Surrogate-model predictions

At the ML-estimated r2SCAN+rVV10 level, Sr2Sn(001) [Pnma] covered by strontium(10-11) [P63/mmc] (remark: this method failed a lab check: work of separation) shows a work of separation per unit area of 0.74 J/m^2.